Estimates, from a fitted model

Columns: ML-estimated static dielectric constant ε(0); ML-estimated thermal conductivity [W/(m K)]
O1 Sb1 Tb1 Zn1: 25, 2.3
O15 Pb5 Sb2 V2: 37, 1.2
Cu1 Nb2 O9 Sr3: 32, 2.2
Co1 F7 Nb1: 6.5, 1.5
Al1 Ca1 H1 O5 Sn1: 11, 3.6
Ca3 Co1 Nb1 O7: 18, 1.5
Ga1 Nd1 O4 Sr1: 19, 2.8
Ca3PrNb3O12: 31, 1.3
RuP0.24V2.76O9: 11, 3.2
Ge1 Hf1 O3: 15, 5.2
Cl9 Cs1 Os2: 5.6, 0.9
Cs2TlBr2Cl: 10, 0.29
Bi1 Cr1 Mo1 Na1 S8: 15, 1.1
S0.97Si0.03: 5.8, 2.0
Co1 Mn1 Mo3 O10 Rb4: 10, 2.3
Br4 Cr1 Li1: 6.8, 1.1
La1 Nb1 O6 Sr2: 33, 1.7
Ba1.92Nd0.038Pr0.002Ce0.04MgGe2O7 (P-421m, no. 113): 9, 2.1
Br4 O12 Pd1: 6.8, 2.0
PbSn0.34Ti0.66O3: 532, 1.7
SnWSO7: 13, 2.8
Ca2MgGe2O7: 13, 2.4
germanium carbide: 10, 536
Er3Si6N11 (P4bm): 13, 7.7
Fe0.9B0.1N: 21, 16
O8 Sn1 Zr3: 22, 5.1
Ag3 Nb1 O4: 12, 1.1
NdMn0.21Al0.79O3: 21, 4.1
Cd1 Li2 O2: 13, 6.0
Ba5 O15 P1 Ta3: 20, 1.6
Li1 Mo1 Na1 O4: 6.1, 2.4
Ba5 Nb2 O15 P2 (P-3m1, no. 164): 16, 1.5